Please note that all values here are machine-learned estimates of the indicated method's results, not actual calculations or measurements. Some random noise has been added.

The segregation energy per atom (most stable interface position minus a position inside the semiconductor) for the Ga_Si substitutional defect at the Lu3Si5 (AlB2 type with ordered vacancies)/Si(111) interface (remark: an idealized interface), according to surrogate r2SCAN, is -1.2 eV.
Here the relaxed work of separation for Sn(100) on lithiophosphate-type Li3PO4(110) with magnesium at 8.7 atoms per nm² where the two meet (remark: not checked against measurements) is given by surrogate r2SCAN as 0.5 J/m².
Evaluating the energy of segregation (dopant at the optimal interface site minus dopant in the semiconductor) for an extra ruthenium atom between lattice sites where amorphous Al2O3 meets Si(001) (remark: an idealized interface; a learned potential made the glass) with surrogate r2SCAN gives about -0.20 eV.
In surrogate r2SCAN, the dopant segregation energy associated with interstitial nitrogen at the interface between Sr and Si(001) (remark: an idealized interface) is -2.6 eV.
Result for a Se–Cr defect pair (Se_O–Cr_i) in HZO (Pc, No. 7, atomically ordered alloy), surrogate HSE06 level, binding energy (positive = bound) for neutral pair from neutral constituents: 0.1 eV.
The table lists the surrogate r2SCAN interfacial work of separation for rock salt-type NbC(001) coated with Ru(0001), with oxygen at a coverage of 0.45 ML at the boundary (remark: not checked against measurements) as 0.9 J/m².
In the surrogate HSE06 description of In on Si's site next to Ru on Ge's site in zinc-blende SiGe (F-43m, an ordered alloy), the binding energy (positive if they attract) (between neutral defects) is 0.2 eV.
For B-terminated aluminium diboride-type ScB2(0001) coated with Sn(100), with 6.3 atoms of fluorine per square nanometre at the boundary (remark: this method has passed no lab check, and failed one on pairs that react), the surrogate r2SCAN+rVV10 relaxed interfacial work of separation is 1.85 J/m².
